This document contains no calculations or measurements, only machine-learned estimates of what each named method would give. Some random noise has been added.

Note that the surrogate r2SCAN+rVV10 relaxed film-substrate work of separation for the CuPd(110)-on-PtCoO<sub>2</sub>(01-12) interface carrying 5.8 atoms of Cr per square nanometre (remark: this method has passed no lab check, and failed one on pairs that react) is about 2.6 J/m2.
In the surrogate r2SCAN description of the Fe(110)/ZnF<sub>2</sub>(110) junction incorporating Mg at an areal density of 9.7 nm^-2 (remark: not checked against measurements), the relaxed separation work (lower of the values for leaving the impurity on the film or on the substrate) is 0.3 J/m2.
Method: surrogate r2SCAN; property: segregation energy (dopant energy at the best interface site minus that inside the semiconductor); structure: As at a site normally held by Si at the La<sub>0.8</sub>Si<sub>0.2</sub>O<sub>1.6</sub>/Si(001) interface (remark: an idealized interface; a learned potential made the glass); value: -0.57 eV.
Going by surrogate r2SCAN, the relaxed separation energy per unit area for AgMg(110) on Mg-terminated MgB<sub>2</sub>(0001) with a sheet density of 8.9e14 B atoms per cm² where the two meet (remark: not checked against measurements) should be about 1.9 J/m2.
In the case of a single Pd interstitial sitting between the Cr (bcc) film and the Si(001) surface (remark: an idealized interface), the interfacial segregation energy from surrogate r2SCAN is -1.8 eV.
For a complex of Sn on the Cu site and a Cu-site vacancy in cuprite (Cu2O), the surrogate HSE06 association energy (neutral pair from neutral constituents, positive means attraction) is 2.19 eV.
For the binding energy (positive if they attract) (between neutral defects) for a vacancy of As next to interstitial Mn in zinc-blende GaAs (F-43m), the surrogate HSE06 value is 2.1 eV.
Estimated best-site segregation energy for Ge at a site normally held by Si at the interface between Zr<sub>5</sub>Si<sub>3</sub> and Si(111) (remark: an idealized interface) (surrogate r2SCAN): 0.03 eV.
In surrogate HSE06, the E_bind for neutral defects (positive = bound) associated with a Sn–Cd defect pair (SnSi–CdSi) in diamond cubic silicon (Fd-3m, no. 227) is 0.19 eV.
In surrogate r2SCAN+rVV10, the relaxed separation work associated with Ag(001) on corundum-type Al<sub>2</sub>O<sub>3</sub>(0001) with an amount of Zr equivalent to 1/3 ML between them (remark: this method failed a lab check: a work of adhesion's change between two substrates) is 2.7 J/m2.
For reference, the surrogate HSE06 E<sub>b</sub> (energy cost of separating the pair) for neutral defects for the Zr<sub>Si</sub>-Ge<sub>Si</sub> complex in beta-N<sub>4</sub>Si<sub>3</sub> is about 0.2 eV.
If surrogate HSE06 is used for a hafnium–antimony defect pair (Hf_Si–Sb_Si) in zinc-blende Si0.5Ge0.5 (long-range-ordered alloy), the resulting E_b (positive if bound) for neutral pair from neutral constituents is 0.3 eV.
Our surrogate HSE06 estimate of the complex binding energy for neutral pair from neutral constituents (positive if bound) for the (P(Ge) + W(i)) complex in zincblende SiGe (ordered alloy structure) is 0.7 eV.
